# Approximate values from a learned model for real and hypothetical materials (not first-principles results)

| Formula | Theory | Remark | Electron barrier from the first layer into the second [eV] |
|---|---|---|---|
| GaAs0.625P0.125Sb0.25/In0.25Al0.75As0.6875Sb0.3125 interface grown on InAs(001) | ML-HSE06 + SOC | this method failed a lab check | 0.7 |
| Mg0.25Zn0.75O/Al0.3125Ga0.6875N on GaN(0001) | ML-HSE06 + SOC | this method failed a lab check | 0.4 |
| GaSb/Hg0.5Cd0.5Se0.625Te0.375 interface grown on CdS0.4375Te0.5625(001) | ML-HSE06 + SOC | this method failed a lab check | -0.8 |
| In0.5Ga0.5As0.9375Sb0.0625/InAs0.25P0.75 on InP(001) | ML-HSE06 + SOC | this method failed a lab check | 0.2 |
| In0.375Al0.625As0.75P0.25/In0.875Ga0.125As0.1875P0.8125 interface grown on InP(001) | ML-HSE06 + SOC | this method failed a lab check | -0.6 |
| In0.25Ga0.75As0.8125P0.1875/AlAs0.9375P0.0625 interface grown on InP(001) | ML-HSE06 + SOC | this method failed a lab check | 0.4 |
| Cd0.9375Mg0.0625S/In0.5Al0.5As0.75P0.25 interface grown on InAs0.625P0.375(001) | ML-HSE06 + SOC | this method failed a lab check | 0.4 |
| MgSe0.0625Te0.9375/In0.25Al0.75As0.25Sb0.75 on InAs(001) | ML-HSE06 + SOC | this method failed a lab check | -0.3 |
| AlP0.6875Sb0.3125/Hg0.0625Mg0.9375S interface grown on GaAs(001) | ML-HSE06 + SOC | this method failed a lab check | 0.0 |
| Si0.0625Ge0.9375/Hg0.3125Zn0.6875S0.0625Te0.9375 on GaAs(001) | ML-HSE06 + SOC | this method failed a lab check | 0.1 |
| AlP0.375Sb0.625/In0.0625Al0.8125Ga0.125As0.625Sb0.375 on GaAs(001) | ML-HSE06 + SOC | this method failed a lab check | 0.2 |
| In0.75Al0.25P/In0.625Al0.3125Ga0.0625As on AlAs(001) | ML-HSE06 + SOC | this method failed a lab check | -0.4 |
| Al0.625Ga0.375As0.125P0.875/GaP0.4375Sb0.5625 interface grown on GaAs0.875Sb0.125(001) | ML-HSE06 + SOC | this method failed a lab check | 0.5 |
| ZnSe/MgS0.9375Se0.0625 interface grown on Hg0.1875Mg0.8125S(001) | ML-HSE06 + SOC | this method failed a lab check | 0.6 |
| In0.375Ga0.625As0.3125Sb0.6875/In0.9375Al0.0625As0.3125P0.6875 interface grown on GaSb(110) | ML-HSE06 + SOC | this method failed a lab check | -0.3 |
| Si0.5625Ge0.4375/Si0.9375Sn0.0625 interface grown on GaAs(001) | ML-HSE06 + SOC | this method failed a lab check | -0.2 |